A fitted model's guesses for possibly hypothetical materials (not simulated directly)

Compound  Space group  System  Theory  Remark  Result
calcium copper germanide CaCu4Ge3  P4/mmm  -  ML-r²SCAN  -  intraband plasma frequency 6.1 eV
strontium metasilicate (SrSiO3)  P2_1/c  P in an interstitial position  an ML model of the study of a defect (r2SCAN, against HSE06's band edges)  further charges may be stable  defect formation enthalpy at mid-gap EF under the growth conditions most favourable to the defect 3.7 eV
WB2 (0001)/HgCdO2 (010), fit 3  -  -  ML-r2SCAN+rVV10 with HSE06 band edges  this method failed a lab check  electron injection barrier 0.1 eV
a-C48H29Nb23 (density 2.115 g/cm³)  -  -  ML-r2SCAN+rVV10  a learned potential made the glass  elastic modulus 168 GPa
YGa6 in contact with AlGaN2 (0001)  -  -  ML-r2SCAN with HSE06 band edges  this method failed a lab check  electron injection barrier 1.6 eV
nickel cobalt selenide Ni3CoSe4  P-43m  (100) surface  ML-optB88-vdW  -  E_vac − EF 5.1 eV
zinc (Zn)  P6_3/mmc  Ni as a dilute alloying solute  ML-r²SCAN  -  solution enthalpy referenced to the pure solute element -0.2 eV
In0.5625Al0.1875Ga0.25As–AlSb0.5625As0.4375 heterointerface, pseudomorphic on GaSb(001)  -  -  ML-HSE06 + spin-orbit coupling  this method failed a lab check  valence-band offset (In0.5625Al0.1875Ga0.25As minus AlAs0.4375Sb0.5625) 0.0 eV
ZnH6C5O4  P2/c  -  ML-DD-r2SCANH with spin-orbit coupling  -  predicted bandgap 8.9 eV
Ba3Bi3Ga3O22V4  Pnma  (011) surface, from the bulk band edges  ML-r²SCAN  -  E_vac − E_VBM 6.6 eV
C2IKN2  P-31m  -  ML-r²SCAN  without LO-TO splitting  top zone-centre optical mode 2466 1/cm
Ca2Ge3O9Sr  P-1  (010) surface, from the bulk band edges  ML-r²SCAN  -  E_vac − E_VBM 6.8 eV
Sb on amorphous ZrO2  -  -  ML-r²SCAN  a learned potential made the glass; this method failed a lab check  effective metal work function 4.5 eV
C53P  F-43m  -  ML-HSE06  -  predicted bandgap 0.0 eV
C3Hf5N2  P4mm  -  ML-r²SCAN  -  formation energy -1.4 eV/atom
scandium tantalum nitride Sc2Ta2N3  C2/m  -  ML-r2SCAN, quasi-harmonic to first order  -  αV/3 at 300 K (r2SCAN) 6 ppm/K
CsCl-type RhZr  -  (110) surface  ML-r²SCAN  -  specific surface energy 1.4 J m⁻²
Bi-Ni-Ga compound BiNiGa11  C2/m  -  ML-r²SCAN  -  predicted bandgap 0.0 eV
gallium chromium telluride Ga3CrTe6  P-31m  (10-11) surface  ML-r2SCAN+rVV10  -  specific surface energy 0.4 J m⁻²
Ga0.5625In0.4375As–GaAs heterointerface, pseudomorphic on In0.1875Al0.8125P(001)  -  -  ML-HSE06 + spin-orbit coupling  this method failed a lab check  conduction-band offset (GaAs minus In0.4375Ga0.5625As) 0.4 eV
a-SiO2–La2O3–B2O3 (73.4 mol% SiO2, 18.4 mol% La2O3, 8.2 mol% B2O3)  -  -  ML-r2SCAN+rVV10  a learned potential made the glass  elastic modulus 65 GPa
BaCu2HfS4  I222  -  ML-r2SCANh  -  predicted bandgap 2.1 eV
titanium sulfide Ti5S4  I4/m  -  ML-r²SCAN  -  bulk resistivity at room temperature 131 μΩ cm
GdSi in contact with AlGaN2 (000-1)  -  -  ML-r2SCAN with HSE06 band edges  this method failed a lab check; 4f levels left out  electron injection barrier 1.8 eV
In0.1875Al0.5625Ga0.25N/In0.3125Al0.6875N on ZnO(10−10)  -  -  ML-HSE06 + spin-orbit coupling  this method failed a lab check  valence-band offset (In0.1875Al0.5625Ga0.25N minus In0.3125Al0.6875N) -0.1 eV
BaLi2Ta3B3O14  C2/m  -  ML-r²SCAN  -  predicted bandgap 3.7 eV
SrZnOS  Cmcm  P on Sr's site, in the growth that favours it most  ML-r2SCAN with HSE06 band edges  further charges may be stable  energy of defect formation with the Fermi level at the gap centre 2.6 eV
amorphous As19Se23Si10S48  -  -  ML-r2SCAN+D3  a learned potential made the glass  E_form -0.2 eV/atom
magnesium metagermanate (MgGeO3)  P2_1/c  interstitial Mg, Δμ at the growth limit of lowest defect ΔHf  ML-r2SCAN with HSE06 band edges  further charges may be stable  energy of defect formation with the Fermi level at the gap centre 1.4 eV
C2/m CuAl(11-2) on Fm-3m HfO2(111)  -  -  ML-r2SCAN+rVV10 with HSE06 band edges  this method failed a lab check  electron injection barrier 1.2 eV
NaTaO3/NaTa0.5Sb0.5O3 on PrScO3(001)  -  -  an ML model of a dielectric-dependent hybrid + spin-orbit coupling  this method failed a lab check  conduction-band offset (NaTa0.5Sb0.5O3 minus NaTaO3) 0.3 eV
ScZr2Pd9  P4/mmm  -  ML-r²SCAN  -  formation energy -0.9 eV/atom